Surrogate-model predictions for possibly hypothetical materials (not simulated directly):

1. HfNiRu2Sb2 [Pm]: ML-HSE06 predicted band gap with SOC 0.21 eV